# Learned estimates of DFT results for known or invented materials (not first-principles results)

1L Bi₂Se₃/TiS₂ interface by ML-r2SCAN+rVV10 with HSE06 band edges (remark: this method failed a lab check) -> electron barrier 0.35 eV
1L WSi₂N₄/NiSi₂(111) interface by ML-r2SCAN+rVV10 with HSE06 band edges (remark: this method failed a lab check) -> electron barrier 1.47 eV
monolayer ZrNCl on TiC(100) by ML-r2SCAN+rVV10 with HSE06 band edges (remark: this method failed a lab check) -> electron barrier 0.20 eV
monolayer MoSe2 on Zn(0001) by ML-r2SCAN+rVV10 with HSE06 band edges (remark: this method failed a lab check) -> electron barrier 0.57 eV
1L SnSe₂/Ir(111) interface by ML-r2SCAN+rVV10 with HSE06 band edges (remark: this method failed a lab check) -> electron barrier 0.11 eV
1L PtSe₂/MoSi₂(110) interface by ML-r2SCAN+rVV10 with HSE06 band edges (remark: this method failed a lab check) -> electron barrier 0.85 eV
monolayer MoSi2N4 on Td-WTe2 by ML-r2SCAN+rVV10 with HSE06 band edges (remark: this method failed a lab check) -> electron barrier 0.95 eV
1L PdSe₂/WSi₂(110) interface by ML-r2SCAN+rVV10 with HSE06 band edges (remark: this method failed a lab check) -> electron barrier 0.87 eV
1L GeSe/TiTe₂ interface by ML-r2SCAN+rVV10 with HSE06 band edges (remark: this method failed a lab check) -> electron barrier 1.62 eV
1L arsenene/HfTe₂ interface by ML-r2SCAN+rVV10 with HSE06 band edges (remark: this method failed a lab check) -> electron barrier 1.27 eV
1L GeS/Ag(100) interface by ML-r2SCAN+rVV10 with HSE06 band edges (remark: this method failed a lab check) -> electron barrier 0.78 eV
1L Bi₂Te₃/Pt(100) interface by ML-r2SCAN+rVV10 with HSE06 band edges (remark: this method failed a lab check) -> electron barrier -0.44 eV
1L MoSi₂N₄/Rh(110) interface by ML-r2SCAN+rVV10 with HSE06 band edges (remark: this method failed a lab check) -> electron barrier 0.21 eV
1L Sb₂Te₃/Pb(111) interface by ML-r2SCAN+rVV10 with HSE06 band edges (remark: this method failed a lab check) -> electron barrier -0.25 eV
1L BiOCl/Bi(0001) interface by ML-r2SCAN+rVV10 with HSE06 band edges (remark: this method failed a lab check) -> electron barrier -0.16 eV
1L Sb₂Te₃/Os(0001) interface by ML-r2SCAN+rVV10 with HSE06 band edges (remark: this method failed a lab check) -> electron barrier -0.22 eV